Estimates, from a fitted model

Each compound, then its ML-estimated shear modulus G [GPa]
YNiAg = 32.6
Ba2Ce = 6.8
Zn0.9Au0.1 (space group P63/mmc) = 34.2
MoTaPd = 81
TaTl0.0581N0.9109 = 140
BrCH5N2O4Se = 7.3
Re7O3 = 153
La1.4Sr0.8Ca0.8Mn1.2Fe0.8O7 = 77
Ca2.99Mg0.01Fe1.96Al0.04Ge3O12 = 74
NaFe0.98Co0.02As = 28.4
PrFe4Pd8 = 56
La0.15Hf0.85Sb0.935 = 59
CaSm2Al2O7 (space group I4/mmm) = 110
LuGa2C2 = 104
Hf6Si3SnC2 = 95
PF3 (space group P63) = 3.67